Estimates, from a fitted model

Columns: ML-estimated band gap [eV]; ML-estimated highest phonon frequency [THz]
orthorhombic CuBaCl$_4$ [Pbcn]: 2.5, 10.0
Bi1.71Sb0.29YO4Cl [P4/mmm]: 2.3, 17
BaAg$_2$S$_{1.94}$O$_{0.06}$: 2.0, 8.8
CdSrS$_2$: 2.8, 8.0
K$_{2.4}$Na$_{0.6}$Sb: 1.0, 5.3
Si$_{0.06}$In$_{0.94}$Sb: 0.29, 8.1
Al$_{0.4}$Fe$_{0.6}$AsO$_4$: 2.8, 31
triclinic BaSi$_{0.28}$Sn$_{6.72}$P$_{10}$ [P1]: 1.0, 12
TiCsPO$_5$: 3.3, 34
O0.41Se0.59: 2.7, 18
Cs0.5Rb0.5HoCdTe3: 1.8, 5.2
Cs5LiGdPb3Br15: 3.2, 5.9
Na2.55K0.45PSe4: 2.6, 13
Cs2SnBi2S6: 1.6, 10
Cu$_{0.8}$Tl$_{1.2}$Te: 0.55, 4.8
Tm$_2$Sr$_3$H$_2$O$_5$: 4.1, 36